Predictions of a model fitted to DFT for real and hypothetical materials.

ML-r2SCANh, of the electrons alone, at long wavelengths run on Ca2V2O7 (calcium pyrovanadate) (C2/m, No. 12) finished: birefringence Δn = 0.085